The room-temperature ML-estimated lattice constant a of Zr21Mn8Bi7C12 (Fm-3m) is 7.57 angstroms.

The room-temperature ML-estimated lattice constant a of SnB2Se4 (#166) is 9.54 angstroms.